{"compound": "Pnma dicalcium silicide (100) grown on I4/mmm Rb2HgO2(001)", "method": "ML-r2SCAN+rVV10", "remark": "this method failed a lab check", "interface separation energy [J m-2]": 0.99}
{"compound": "SrMnSi", "space_group": "P4/nmm, tetragonal", "method": "ML-r2SCAN+rVV10", "estimated bandgap energy [eV]": 0.00}
{"compound": "amorphous Sr31Hf27Sc22Al20 oxynitride with 50% N", "method": "ML-r2SCAN with HSE06's shift", "remark": "a learned potential made the glass; this method failed a lab check", "estimated Eg (Tauc) [eV]": 3.35}
{"compound": "H29Si71 glass (ρ = 2.124 g/cm³)", "method": "ML-r2SCAN meta-GGA", "remark": "a learned potential made the glass", "zero-frequency dielectric constant": 13.0}
{"compound": "Li2Ca2US6", "space_group": "F222, orthorhombic", "method": "ML-r2SCAN meta-GGA", "mh* [m₀]": 2.05}
{"compound": "CaPdO3", "space_group": "Cmcm", "system": "(130) surface", "method": "ML-r2SCAN+rVV10", "IP [eV]": 4.47}
{"compound": "Ir(001) on LiCl(001) (rock salt structure)", "method": "ML-r2SCAN+rVV10", "remark": "this method failed a lab check", "work of interfacial separation per unit area [J m-2]": 0.58}
{"compound": "WO3–SiO2–La2O3 glass (86 mol% WO3, 10.4 mol% SiO2, 3.6 mol% La2O3)", "method": "ML-r2SCAN meta-GGA", "remark": "a learned potential made the glass", "zero-frequency dielectric constant": 10.4}